These calculated values have been blurred a little, so none is exact

approximate HSE06 run on m-HfO2, Sr_Hf-Y_Hf complex (remark: the host may rearrange around Sr_Hf–Y_Hf(-1)) finished: transition level above valence band (-1/-3) = 1.7 eV